Rough figures, taken from calculations and perturbed at random.

Property: impurity energy in bulk Si$_{0.5}$Ge$_{0.5}$ relative to bulk silicon; system: Cu in an interfacial interstitial site of the Si$_{0.5}$Ge$_{0.5}$/Si(001) heterostructure (1.69×10¹⁴ cm⁻²) (remark: another sort of site lies lower; the alloy is an ordered stand-in); approximate DFT (r2SCAN) value: 0.37 eV.
Using approximate hybrid DFT (HSE06), we find that the metastable trap depth E$_{c}$ − E$_{t}$ (4+/3+) for F on O's site next to N on O's site in HfZrO4 (Pc, an ordered alloy) is about 4.06 eV.
For a system consisting of Au migration by the vacancy mechanism in Nb (Im-3m, bcc, on Nb's site, paired with a vacancy of Nb), the approximate DFT (r2SCAN) solute-vacancy binding energy (positive = attractive) is 0.3 eV.
Q: What is the approximate DFT (r2SCAN) lowest calculated energy vs. the NN pair (charge 0, separation 4.04 Å) for the vacancy-C pair ($\mathrm{V_{O}}$–$\mathrm{C_{O}}$) in m-ZrO$_{2}$? A: about 0.55 eV.
Approximate r²SCAN (VASP, relaxed, k points: 4, spin orbit: False) puts the electron SBH shift for In for Si in plane 3 (site 1, with 2 Ge and 2 Si as neighbours) at a contact of amorphous Ti0.62(Si,Ge)0.38 on Si0.5Ge0.5, sample 1 at about 0.22 eV.
Entry for the Hf-F pair ($\mathrm{Hf_{Ga}}$–$\mathrm{F_{O}}$) in monoclinic Ga$_{2}$O$_{3}$: approximate hybrid DFT (HSE06) binding energy (> 0 is attractive) for neutral defects = -0.67 eV.
In approximate r²SCAN+rVV10 with HSE06 band edges, the VBO (bottom layer relative to the top layer) associated with a PtSTe/MoSSe heterobilayer (remark: this method failed a lab check: barrier for holes) is -0.86 eV.
For the migration barrier for 3D percolation for O migration by the vacancy mechanism in BN (F-43m, zinc-blende, on N's site, paired with a vacancy of N, charge +2) (remark: The guest and the vacancy have formal charges of one sign, so they may repel, and be kept together only by the definition), the approximate DFT (r2SCAN) value is about 7.2 eV.
With exchange and correlation described by approximate hybrid DFT (HSE06), the binding energy (> 0 is attractive) for neutral defects for the Fe-B pair ($\mathrm{Fe_{i}}$–$\mathrm{B_{Si}}$) in diamond cubic Si is about 1.70 eV.
Q: What is the approximate HSE06 (VASP, unrelaxed, k points: 2) E$_{seg}$ relative to the bulk for sample 4 of the Si/amorphous Ti$_{0.50}$Si$_{0.50}$ junction with Si replaced by P at site 1 of the film (neighbour shell of 1 Ti and 3 Si)? A: -1.12 eV.
Going by approximate DFT (r2SCAN), the binding energy (> 0 is attractive) for ($\mathrm{Fe_{Ga}}$–$\mathrm{H_{i}}$) (q = +1) from $\mathrm{Fe_{Ga}}$ (q = 0) + $\mathrm{H_{i}}$ (q = +1) for the H-Fe pair ($\mathrm{H_{i}}$–$\mathrm{Fe_{Ga}}$) in α-GaN should be 0.24 eV.
The entry for vacancy-mediated As diffusion on the P sublattice in zinc blende GaP (q=+1) records the approximate DFT (r2SCAN) energy of the highest-lying transition state in which the impurity atom moves as 2.35 eV.
The value we adopt for the approximate hybrid DFT (HSE06) relative energy (Si site in bulk-like Si$_{0.5}$Ge$_{0.5}$ vs. main interface site) of Si$_{0.5}$Ge$_{0.5}$ on (111) Si with Al substitution for either Ge or Si at the interface (1.95×10¹⁴ cm⁻²) (remark: the alloy is an ordered stand-in) is about -0.02 eV.
When interstitial Cr ($\mathrm{Cr_{i}}$) diffusion in garnet Y$_{3}$Al$_{5}$O$_{12}$ (q=+3, unpaired electrons: 3) is treated with approximate DFT (r2SCAN), the migration barrier for 3D percolation is 1.8 eV.
We report the approximate r²SCAN (VASP, relaxed) E$_{seg}$ relative to the bulk for Sb for Si in the film (site 6, with 4 Ti, 1 Ge and 1 Si as neighbours) at a contact of amorphous Ti0.50(Si,Ge)0.50 on Si0.5Ge0.5, sample 12 as about -0.8 eV.
For cobalt in aluminum at 850 K, we find the approximate DFT (r2SCAN) ΔG$_{seg}$ at grain boundaries to be about -0.73 eV.
